Values estimated by a neural network for known or invented materials (not calculations).

When an In0.625Al0.375As0.3125P0.6875/Al0.25Ga0.75As0.8125P0.1875 heterostructure grown on GaAs0.1875P0.8125(001) is calculated with ML-HSE06 with spin–orbit coupling (remark: this method failed a lab check), the electron barrier from the first layer into the second is 0.3 eV. When a MgSe/Zn0.25Mg0.75Te heterostructure grown on Zn0.0625Cd0.9375Te(110) is calculated with ML-HSE06 with spin–orbit coupling (remark: this method failed a lab check), the electron barrier from the first layer into the second is 0.7 eV. When an In0.0625Al0.9375N/In0.375Al0.625N heterostructure grown on AlN(0001) is calculated with ML-HSE06 with spin–orbit coupling (remark: this method failed a lab check), the electron barrier from the first layer into the second is -1.4 eV. When an Al0.5Ga0.5As/In0.75Ga0.25As0.25P0.75 heterostructure grown on Al0.5625Ga0.4375As(001) is calculated with ML-HSE06 with spin–orbit coupling (remark: this method failed a lab check), the electron barrier from the first layer into the second is -0.6 eV. We ran ML-HSE06 with spin–orbit coupling on an In0.5625Ga0.4375As0.25P0.75/Zn0.8125Mg0.1875S0.375Te0.625 heterostructure grown on Zn0.4375Cd0.5625Se(001) (remark: this method failed a lab check) and found that its electron barrier from the first layer into the second is 0.6 eV. When an Al0.9375Ga0.0625As0.875Sb0.125/In0.0625Al0.9375P heterostructure grown on GaAs(110) is calculated with ML-HSE06 with spin–orbit coupling (remark: this method failed a lab check), the electron barrier from the first layer into the second is -0.2 eV. When an In0.9375Ga0.0625As/In0.1875Al0.3125Ga0.5Sb heterostructure grown on InAs(001) is calculated with ML-HSE06 with spin–orbit coupling (remark: this method failed a lab check), the electron barrier from the first layer into the second is 1.2 eV. We ran ML-HSE06 with spin–orbit coupling on a Hg0.5Mg0.5S/In0.25Ga0.75As0.5P0.5 heterostructure grown on GaAs(110) (remark: this method failed a lab check) and found that its electron barrier from the first layer into the second is 0.6 eV. We ran ML-HSE06 with spin–orbit coupling on an AlAs/InAs0.5P0.5 heterostructure grown on GaSb(001) (remark: this method failed a lab check) and found that its electron barrier from the first layer into the second is -0.6 eV. We ran ML-HSE06 with spin–orbit coupling on a GaAs0.25P0.75/Hg0.5625Mg0.4375S heterostructure grown on GaAs(001) (remark: this method failed a lab check) and found that its electron barrier from the first layer into the second is -0.9 eV. We ran ML-HSE06 with spin–orbit coupling on a Ge0.875Sn0.125/AlAs heterostructure grown on Si0.75Ge0.25(001) (remark: this method failed a lab check) and found that its electron barrier from the first layer into the second is -0.1 eV. We ran ML-HSE06 with spin–orbit coupling on an In0.25Ga0.75Sb/Ga0.1875Al0.8125Sb heterostructure grown on InSb(001) (remark: this method failed a lab check) and found that its electron barrier from the first layer into the second is 0.7 eV. When an In0.375Al0.25Ga0.375As/InAs0.3125P0.6875 heterostructure grown on GaAs(001) is calculated with ML-HSE06 with spin–orbit coupling (remark: this method failed a lab check), the electron barrier from the first layer into the second is -0.2 eV. When a Zn0.4375Mg0.5625S/In0.5Ga0.5As0.1875P0.8125 heterostructure grown on Si0.5Ge0.5(110) is calculated with ML-HSE06 with spin–orbit coupling (remark: this method failed a lab check), the electron barrier from the first layer into the second is -0.3 eV. When a GaAs/In0.125Al0.125Ga0.75As0.9375Sb0.0625 heterostructure grown on AlAs0.4375P0.5625(001) is calculated with ML-HSE06 with spin–orbit coupling (remark: this method failed a lab check), the electron barrier from the first layer into the second is -0.1 eV. We ran ML-HSE06 with spin–orbit coupling on In0.6875Al0.3125As0.6875P0.3125/GaSb on In0.125Al0.875Sb(001) (remark: this method failed a lab check) and found that its electron barrier from the first layer into the second is 0.3 eV. We ran ML-HSE06 with spin–orbit coupling on a Zn0.375Cd0.625S0.4375Te0.5625/ZnTe heterostructure grown on InAs(001) (remark: this method failed a lab check) and found that its electron barrier from the first layer into the second is 0.9 eV. When a Hg0.375Zn0.625S/Al0.875Ga0.125As0.125P0.875 heterostructure grown on GaAs(001) is calculated with ML-HSE06 with spin–orbit coupling (remark: this method failed a lab check), the electron barrier from the first layer into the second is 0.5 eV. We ran ML-HSE06 with spin–orbit coupling on an In0.6875Al0.3125As0.75Sb0.25/InN heterostructure grown on AlP(001) (remark: this method failed a lab check) and found that its electron barrier from the first layer into the second is -0.7 eV. When an In0.4375Ga0.5625P0.3125Sb0.6875/In0.4375Al0.5625As0.75Sb0.25 heterostructure grown on MgS0.1875Se0.8125(110) is calculated with ML-HSE06 with spin–orbit coupling (remark: this method failed a lab check), the electron barrier from the first layer into the second is 0.1 eV. When In0.0625Ga0.9375As0.875P0.125/AlAs0.375P0.625 on GaAs(110) is calculated with ML-HSE06 with spin–orbit coupling (remark: this method failed a lab check), the electron barrier from the first layer into the second is -0.1 eV. We ran ML-HSE06 with spin–orbit coupling on a GaAs0.125Sb0.875/AlSb heterostructure grown on GaAs(001) (remark: this method failed a lab check) and found that its electron barrier from the first layer into the second is -0.3 eV. We ran ML-HSE06 with spin–orbit coupling on CdSe0.125Te0.875/ZnTe on CdTe(001) (remark: this method failed a lab check) and found that its electron barrier from the first layer into the second is 0.5 eV. When In0.0625Al0.9375N/In0.0625Al0.6875Ga0.25N on GaN(0001) is calculated with ML-HSE06 with spin–orbit coupling (remark: this method failed a lab check), the electron barrier from the first layer into the second is -0.4 eV.